These calculated values have been blurred a little, so none is exact

4H-SiC, Sc_Si-H_i complex / approximate HSE06 / binding energy for Sc_Si(-1) + H_i(-1) → Sc_Si–H_i(-2): 0.27 eV
zinc-blende GaAs (F-43m), B_Ga substitutional defect as a nearest neighbour of one C atom in place of a host As atom / approximate HSE06 / E_B (neutral): -0.43 eV
monoclinic HfO2, In on Hf's site next to S on O's site / approximate HSE06 (remark: In_Hf–S_O(+5) can rearrange into a lower defect; In_Hf–S_O(+5) may not be converged; a level of In_Hf–S_O may be missing) / E(+5/+3) − E_VBM: 0.97 eV
baddeleyite (ZrO2), Cl on O's site next to interstitial H / approximate HSE06 / energy of the +4/+2 transition above the valence band top: 0.1 eV